All results below come from a machine-learned surrogate that estimates what the named method would give; none is a calculation or measurement. Some random noise has been added.

The dopant segregation energy (positive if the dopant prefers the semiconductor interior to every interface site) that ML-r2SCAN assigns to the Na_i defect at the interface that Si(001) forms with NbGe2 (remark: an idealized interface) is -1.6 eV.
As for a film of W(110) on α-cristobalite-structured SiO2(101) with Mg at a dose of 4.9e14 cm^-2 at the interface (remark: this method failed a lab check: a work of adhesion's change between two substrates), the relaxed film-substrate work of separation with ML-r²SCAN+rVV10 comes out at 0.76 J m-2.
The ML-HSE06 functional places the complex binding energy for neutral defects (energy released on pairing) for F on O's site next to Zn on La's site in hexagonal La2O3 (P-3m1) at 3.9 eV.
Note that the ML-r²SCAN+rVV10 relaxed work of separation for Nb(110) in contact with Zr-terminated CaZrO3(010) across an interface containing 0.94 ML of C (remark: this method failed a lab check: a work of adhesion's change between two substrates) is 1.57 J m-2.
The E_bind for neutral pair from neutral constituents (isolated defects minus complex) that ML-HSE06 assigns to a substitutional Co atom neighboring a substitutional Mo atom in diamond-cubic Ge (Fd-3m) is 1.11 eV.
The predicted binding energy (positive means attraction) for neutral defects for the complex formed by a Be atom occupying a Si lattice site and a La atom occupying a Ge lattice site in zinc-blende SiGe (alloy in an ordered configuration), using ML-HSE06, is 1.76 eV.
Method: ML-r²SCAN+rVV10; property: work of separation after relaxation; structure: Ga(010) on Sr-terminated SrVO3(001) with H impurities at 6.9e14 cm⁻² between them (remark: this method has passed no lab check, and failed one on pairs that react); value: 0.92 J m-2.
Q: What is the ML-HSE06 sequential binding energy (energy with which the preformed neutral cluster holds one further neutral interstitial) for one Fe atom in an interstitial position bound to the vacancy-dopant cluster Be3V in germanium? A: 1.72 eV.
For a system consisting of an O vacancy defect next to Al in an interstitial position in cuprite (cuprous oxide), the ML-HSE06 E_bind for neutral pair from neutral constituents (isolated defects minus complex) is 1.1 eV.
ML-HSE06 puts the binding energy (positive if they attract) (between neutral defects) for Cd on Ge's site next to interstitial Pd in diamond-cubic Ge (Fd-3m) at 1.48 eV.
